# Machine-learning estimates for known or invented materials

BiAsO3 (P21/c)
functional: ML-r2SCAN+D4
static dielectric constant: 18.6